Estimates, from a fitted model

For each compound: ML-estimated microhardness [gigapascals]; ML-estimated highest phonon frequency [cm^-1]; ML-estimated Young's modulus [GPa]
MgGeSe$_{3}$ = 2.4 336 50.0
I222 Nd$_{2}$NO$_{6}$ = 3.0 1257 95
ScRh$_{3}$B$_{0.7}$C$_{0.3}$ = 9 618 242
Ge$_{0.95}$Se$_{0.8}$Te$_{0.2}$ = 1.4 198 46.1
MnGaCu$_{2}$ = 2.6 220 114
Nb3.5Ge0.5 = 7.5 249 196
BaWN$_{2}$O$_{9}$ = 1.8 1497 41.8
GaCo$_{2}$Ge = 6.3 249 170
ZrGa6 = 3.2 252 118
Pd2C = 4.0 744 124
HoY$_{2}$NbO$_{7}$ = 9 865 202
B$_{12}$Ce = 28 1170 426
Zr$_{0.99}$Ti$_{0.01}$Sn$_{2}$ = 3.5 208 145
Cu2GaAlS4 = 4.3 442 95
Ag$_{3}$Ge = 3.0 170 82
Cmcm PrLu2TaO7 = 9 863 212